Machine-learning estimates, not calculations

ML-estimated r2SCAN+rVV10 run on I4/mmm TiGa3(001) on Pm-3m ScPt(110) finished: work of separation = 2.68 J/m²
ML-estimated r2SCAN+rVV10 run on Fm-3m SnF3(111) on C2/m BaBiO3(001) finished: work of separation = 1.37 J/m²
ML-estimated r2SCAN+rVV10 run on film of 1T-PtTe2(0001) on rhombohedral nickel(II) sulfide (11-20) finished: work of separation = 0.53 J/m²
ML-estimated r2SCAN+rVV10 run on film of orthorhombic platinum silicide (011) on orthorhombic calcium hydride (001) (remark: this method failed a lab check: work of separation) finished: work of separation = 1.66 J/m²
ML-estimated r2SCAN+rVV10 run on film of D03 LaMg3(111) on cubic Cu3Au(111) finished: work of separation = 2.76 J/m²
ML-estimated r2SCAN+rVV10 run on film of hexagonal Al5C3N(0001) on tetragonal lutetium phosphate (110) finished: work of separation = 1 J/m²
ML-estimated r2SCAN+rVV10 run on Pt(111) on ThO2(110) (fluorite structure) (remark: this method failed a lab check: a work of adhesion's change between two substrates) finished: work of separation = 1.33 J/m²
ML-estimated r2SCAN+rVV10 run on film of H-phase Ti2AlN(0001) on body-centered cubic radium(110) finished: work of separation = 1.62 J/m²